Estimated by a model fitted to DFT

Task: estimate the surrogate HSE06 result for the interstitial C atom [+4] in In2O3 (bixbyite).
Answer: migration barrier 1.79 eV

Q: What does ML-predicted r2SCAN give for Fe(Be) diffusing via V(Be) with charge 0 in BeO (wurtzite)?
A: The migration barrier is 2.4 eV.

Task: estimate the ML-estimated HSE06 result for Hf on interstitial sites in charge state 0 in Y2O3 (bixbyite).
Answer: energy barrier for diffusion (excluding formation) 1.78 eV

Q: What does estimated r2SCAN give for Cd hopping via vacancies in Sc2O3 [Ia-3] (bixbyite, on Sc's site, paired with a vacancy of Sc, charge -4)?
A: The migration barrier is 2.31 eV.

Task: estimate the ML-estimated HSE06 result for interstitial Ta diffusion in LaAlO3 [R-3c] (rhombohedral, charge 0).
Answer: kinetic barrier to long-range diffusion 1.49 eV

Task: estimate the estimated r2SCAN result for the interstitial C atom carrying total charge +2 in zinc-blende GaAs.
Answer: energy barrier for diffusion (excluding formation) 1 eV

Q: What does estimated r2SCAN give for the -3 state of N_i in HfO2 [Pca21] (polar orthorhombic)?
A: The migration enthalpy is 1.29 eV.

Task: estimate the ML-predicted r2SCAN result for interstitial N atoms [+1] in AlAs [F-43m] (zinc-blende).
Answer: migration energy 1.61 eV